Surrogate-model predictions

[ML-predicted r2SCAN+rVV10] Nb₃B₂(100)/AlGaN₂(010) [wurtzite (10-10)] stack (remark: this method failed a lab check: work of separation): work of separation = 2.9 J/m²
[ML-predicted r2SCAN+rVV10] Mo(110)/B₂O₃(01-11) stack (remark: this method failed a lab check: work of separation): work of separation = 0.8 J/m²
[ML-predicted r2SCAN+rVV10] P63/mmc Ti2GaN(0001) on R-3m RbLuO2(0001) (remark: this method failed a lab check: work of separation): work of separation = 0.5 J/m²
[ML-predicted r2SCAN+rVV10] Fm-3m ZrB12(111) on Pm-3m LaZn(111): work of separation = 4.1 J/m²
[ML-predicted r2SCAN+rVV10] YB₄(110)/FeCo(110) stack: work of separation = 3.9 J/m²
[ML-predicted r2SCAN+rVV10] Pnma PdGe(101) on I-42d SiO2(110) (remark: this method failed a lab check: work of separation): work of separation = 1.2 J/m²
[ML-predicted r2SCAN+rVV10] PtIn₂(110)/Cs₂GeF₆(111) stack (remark: this method failed a lab check: work of separation): work of separation = 0.2 J/m²
[ML-predicted r2SCAN+rVV10] Ta(110) on ZnO(11−20) (wurtzite structure) (remark: this method failed a lab check: a work of adhesion's change between two substrates): work of separation = 3 J/m²